Estimates for ideal, clean interfaces

Within ML-predicted r2SCAN+rVV10, NiAl(110) on Y2O3(110) (bixbyite structure) (remark: this method failed a lab check: a work of adhesion's change between two substrates) is found to have a work of separation of 1.3 J/m².
Pm-3m VRh3(111) grown on P6/mmm ScB2(11-20) was studied in ML-predicted r2SCAN+rVV10, where its work of separation equals 4.4 J/m².
Al(111) bonded to WB(112) was studied in ML-predicted r2SCAN+rVV10 (remark: this method has passed no lab check, and failed one on pairs that react), where its work of separation equals 2.9 J/m².
Fm-3m Rh(111) grown on P6_3/m LaBr3(10-10) was studied in ML-predicted r2SCAN+rVV10 (remark: this method failed a lab check: work of separation), where its work of separation equals 0.5 J/m².
I4/mcm Ta2Ni(110) grown on R-3m B13C2(01-12) was studied in ML-predicted r2SCAN+rVV10, where its work of separation equals 5.6 J/m².
I4/mmm Pt2Si(100) grown on Fddd TiSi2(111) was studied in ML-predicted r2SCAN+rVV10, where its work of separation equals 2.9 J/m².
Within ML-predicted r2SCAN+rVV10, Pnma SrH2(100) grown on Pnma Cd2GeAs4(001) is found to have a work of separation of 0.8 J/m².
Within ML-predicted r2SCAN+rVV10, P6_3/mmc Cd(10-10) grown on Cmcm TiSi2(001) is found to have a work of separation of 1.4 J/m².
Cmcm HfGe2(010) grown on I4/mmm TiAl3(001) was studied in ML-predicted r2SCAN+rVV10, where its work of separation equals 4 J/m².
Cmcm NbB(010) grown on P6/mmm NbB2(11-20) was studied in ML-predicted r2SCAN+rVV10, where its work of separation equals 4.8 J/m².
I-42d MgSiAs2(001) grown on Fm-3m SrO(100) was studied in ML-predicted r2SCAN+rVV10, where its work of separation equals 0.5 J/m².
Pm-3m CoAl(110) grown on Fd-3m PrPt2(111) was studied in ML-predicted r2SCAN+rVV10, where its work of separation equals 3.1 J/m².
Imm2 Cu2GeTe3(010) on Pna21 ZnCl2(010) was studied in ML-predicted r2SCAN+rVV10 (remark: this method failed a lab check: work of separation), where its work of separation equals 0.3 J/m².
Pm-3m ZrRh3(100) grown on I4/mmm Ca4P2O(001) was studied in ML-predicted r2SCAN+rVV10 (remark: this method failed a lab check: work of separation), where its work of separation equals 2.1 J/m².
Pm-3m HoHg(110) grown on I4/mmm NbPd3(112) was studied in ML-predicted r2SCAN+rVV10, where its work of separation equals 3 J/m².
Within ML-predicted r2SCAN+rVV10, I4/mcm Hf2Si(101) grown on Pm-3m YbPd(110) is found to have a work of separation of 2.6 J/m².
Within ML-predicted r2SCAN+rVV10, Fd-3m Si(110) grown on Fm-3m LiH(100) is found to have a work of separation of 0.4 J/m².
P-3m1 La2O2S(01-11) grown on P2_1/c ZnAs2(100) was studied in ML-predicted r2SCAN+rVV10, where its work of separation equals 0.5 J/m².
Within ML-predicted r2SCAN+rVV10, P4/mcc NbTe4(110) on Fm-3m Ir(110) is found to have a work of separation of 2.4 J/m².
Within ML-predicted r2SCAN+rVV10, Ti(0001) bonded to Y2Si2O7(110) (remark: this method failed a lab check: a work of adhesion's change between two substrates) is found to have a work of separation of 1.9 J/m².
Within ML-predicted r2SCAN+rVV10, Fm-3m Th(110) grown on Cmcm TiSi2(001) is found to have a work of separation of 2.7 J/m².
P63/mmc Ti(10-11) on Pm-3m TmAu(110) was studied in ML-predicted r2SCAN+rVV10, where its work of separation equals 3.1 J/m².
Within ML-predicted r2SCAN+rVV10, R-3m Bi(01-12) on P6/mmm SrAg5(0001) is found to have a work of separation of 1.4 J/m².
C2/c BiO2(111) grown on P-1 Mg2V2O7(001) was studied in ML-predicted r2SCAN+rVV10, where its work of separation equals 1.2 J/m².